ML-DFT (r2SCAN) gives CrNi2Cu(001) (P4/mmm) a surface energy of 2.26 J/m².